Formula	Symmetry	Method	Remark	Result
Ba3Pd on Al2O3	-	ML-r2SCAN meta-GGA	a learned potential made the glass	unrelaxed W_sep 2.13 J/m^2
Rb2Si2Ni5As3O16 (111) surface	Cm	ML-r²SCAN+U	-	specific surface energy 0.63 J/m^2
Nb3Ga	Pm-3n	ML-r2SCAN meta-GGA	-	ρ(300 K) 109 uOhm cm
(SnO2)0.773(La2O3)0.172(Ga2O3)0.055 glass	-	ML-r²SCAN+rVV10	a learned potential made the glass	density ρ 6.35 g/cm^3